Approximate values: calculated results with some random noise added.

Note that the approximate r2SCAN interface segregation energy E$_{seg}$ with respect to bulk Si for F as an interstitial at the interface of Si0.75Ge0.25 on Si(001) (1.69×10¹⁴ per cm²) (remark: the alloy is an ordered stand-in) is 0.0 eV.
For the Ge/Si(001) heterojunction with N on an interfacial Ge or Si site (1.69 × 10¹⁴ atoms per square centimeter) (remark: another sort of site lies lower), the interface segregation energy E$_{seg}$ with respect to bulk Si at the approximate r2SCAN level of theory is about -0.02 eV.
According to approximate r2SCAN, the interface segregation energy with respect to a bulk-like site in Al$_{0.25}$Ga$_{0.75}$As for Zn_Al or Zn_Ga at the Al$_{0.25}$Ga$_{0.75}$As/GaAs(001) interface (1.56 × 10¹⁴ atoms per square centimeter) equals -0.05 eV.
In the case of the Ge/Si(110) heterojunction with Bi on an interfacial Ge or Si site (1.59 × 10¹⁴ atoms per square centimeter), the interface segregation energy E$_{seg}$ with respect to bulk Ge from approximate HSE06 is 0.11 eV.
In approximate HSE06, the interface segregation energy E$_{seg}$ with respect to bulk Si associated with interstitial O at the Ge/Si(001) interface (1.69 × 10¹⁴ atoms per square centimeter) (remark: a nearly equal site gives another shift) is -0.13 eV.
The predicted interface segregation energy with respect to a bulk-like site in Si$_{0.5}$Ge$_{0.5}$ for Si$_{0.5}$Ge$_{0.5}$ on Ge(001) with a substitutional Tl impurity (Ge or Si site) at the interface (1.55 × 10¹⁴ atoms per square centimeter) (remark: the alloy is an ordered stand-in), using approximate HSE06, is -0.2 eV.
For a system consisting of Se replacing N at the interface between In$_{0.25}$Ga$_{0.75}$N and the GaN(0001) substrate (2.85 × 10¹⁴ atoms per square centimeter), the approximate r2SCAN interface segregation energy with respect to a bulk-like site in In$_{0.25}$Ga$_{0.75}$N is -0.2 eV.
Within approximate r2SCAN, the interface segregation energy E$_{seg}$ with respect to bulk Si for substitutional Te on Ge or Si sites at the Si$_{0.5}$Ge$_{0.5}$/Si(001) interface (1.69 × 10¹⁴ atoms per square centimeter) (remark: the alloy is an ordered stand-in) comes to about -0.02 eV.
Checked the approximate r2SCAN interface segregation energy E$_{seg}$ with respect to bulk Ge for the Ge/Si(001) heterojunction with Ga on an interfacial Ge or Si site (1.69 × 10¹⁴ atoms per square centimeter) and got about 0.09 eV.
Entry for interstitial Br at the Si$_{0.75}$Ge$_{0.25}$/Si(001) interface (0.84 × 10¹⁴ atoms per square centimeter) (remark: the alloy is an ordered stand-in): approximate r2SCAN interface segregation energy E$_{seg}$ with respect to bulk Si = about 0.02 eV.
For Zn in place of Al or Ga at the interface of Al0.25Ga0.75As on GaAs(001) (1.56×10¹⁴ per cm²), the interface segregation energy with respect to a bulk-like site in GaAs expected from approximate HSE06 is 0.0 eV.
Modelling O in place of As or P at the interface of In0.5Ga0.5As on InP(001) (1.43×10¹⁴ per cm²) with approximate HSE06, one finds that the interface segregation energy with respect to a bulk-like site in InP is 0.01 eV.
